Estimates from a network trained on simulations for materials that may not exist (not calculations):

| crystal | symmetry | theory | incompressibility [GPa] |
|---|---|---|---|
| Rb3SbS3Se | C2/c | ML-r²SCAN+rVV10 | 16.8 |
| MnCoGe2 | C2/m | ML-DFT-r2SCAN | 104 |
| MgZnO3H3Cl | P2_1/m, #11 | ML-r²SCAN+rVV10 | 37.4 |
| Bi2ZrLi2 | P-3m1, #164 | ML-DFT-r2SCAN | 45.2 |
| NbK2O2F3 | Pnma, #62 | ML-DFT-r2SCAN | 42.6 |
| LiGeBSe4 | I-4, #82 | ML-DFT-r2SCAN | 36.8 |
| Ta8Ru6WS | I4/mmm | ML-DFT-r2SCAN | 241 |
| Sc2CoGa | Cmcm, #63 | ML-DFT-r2SCAN | 88 |
| Ti4Sb3 | I-43d, #220 | ML-DFT-r2SCAN | 105 |
| TiRu6P4 | P-6m2 | ML-DFT-r2SCAN | 263 |
| Pb2Te3 | C2/c, #15 | ML-r²SCAN+rVV10 | 30.8 |
| Mg2B3Sb3Te2 | Cmc2_1, #36 | ML-r²SCAN+rVV10 | 65 |
| CsAgSiTe3 | Cmcm | ML-r²SCAN+rVV10 | 17.7 |
| MnSiO4 | P3_121, #152 | ML-r²SCAN+rVV10 | 32.6 |
| In3Cd4Sc3Te7O32 | P-1, #2 | ML-r²SCAN+U | 139 |
| La2TeAl2 | R-3m | ML-r²SCAN+rVV10 | 62 |
| Hf7AsO16 | P1, #1 | ML-r²SCAN+rVV10 | 201 |
| Fe9Mo2Hf | Pnma, #62 | ML-DFT-r2SCAN | 173 |
| Bi2ZnS4 | P6_3mc, #186 | ML-r²SCAN+rVV10 | 44.3 |
| AgPtSc | Cmcm, #63 | ML-DFT-r2SCAN | 124 |
| FeGeF8 | Imm2 | ML-DFT-r2SCAN | 24.5 |
| BiY2S | P4/nmm, #129 | ML-DFT-r2SCAN | 72 |
| Pd5PtGa4 | P4/mmm | ML-DFT-r2SCAN | 175 |
| SnAg2Zr | P4_2/mmc, #131 | ML-DFT-r2SCAN | 106 |
| Pt3LaGe2 | C2/m, #12 | ML-DFT-r2SCAN | 144 |
| Lu16Mo15O48Te | P-1, #2 | ML-r²SCAN+U | 187 |
| Pd5Nb | I4/mmm, #139 | ML-DFT-r2SCAN | 200 |
| Al12Mn | Cmme, #67 | ML-DFT-r2SCAN | 89 |
| GaZn2Sm6 | P-62m, #189 | ML-DFT-r2SCAN | 49.1 |
| W2Ge | Cmcm | ML-DFT-r2SCAN | 247 |
| AlGaHgSiAs4 | P31m, #157 | ML-DFT-r2SCAN | 70 |
| SnHgLi2Se4 | Pc, #7 | ML-r²SCAN+rVV10 | 33.7 |